Machine-learning estimates, not calculations

Within ML-r2SCAN+rVV10, tetragonal VNi3(001) grown on orthorhombic KNbO3(100) (remark: this method failed a lab check: work of separation) is found to have an interfacial work of separation of 0.73 J m-2.

P63/mcm Zr5Al3C(10-10) on I-42m Cu2ZnGeSe4(001) was studied in ML-r2SCAN+rVV10 (remark: this method failed a lab check: work of separation), where its interfacial work of separation equals 2.1 J m-2.

Within ML-r2SCAN+rVV10, the Sr(001)–Zr-ended CaZrO3(010) (orthorhombic perovskite type) interface (remark: this method failed a lab check: a work of adhesion's change between two substrates) is found to have an interfacial work of separation of 1.23 J m-2.

Within ML-r2SCAN+rVV10, cubic NiSi2(110) grown on cubic Cu3NbS4(110) (remark: this method failed a lab check: work of separation) is found to have an interfacial work of separation of 1.05 J m-2.